These calculated values have been blurred a little, so none is exact

Task: estimate the approximate r2SCAN meta-GGA result for interstitial Au (Auᵢ) diffusion in monoclinic HfO₂ (space group P2₁/c, #14) (+3 charge state).
Answer: energy barrier for three-dimensional migration 4.07 eV

Q: What does approximate HSE06 hybrid DFT give for the complex formed by substitutional Be and substitutional Mg in cubic diamond (C)?
A: The binding energy E_b (Fermi energy at the valence band edge, energy cost of separating the pair) is 5.47 eV.

Q: What does approximate r2SCAN meta-GGA give for Ni migration by the interstitial mechanism in Cu2O (space group Pn-3m) (cuprite, charge +1, unpaired electrons: 1)?
A: The energy barrier for three-dimensional migration is 1.31 eV.

Task: estimate the approximate HSE06 hybrid DFT result for Fe on Ga's site next to Sc on Ga's site in wurtzite GaN (space group P63mc).
Answer: binding energy E_b (neutral defects, energy cost of separating the pair) 0.05 eV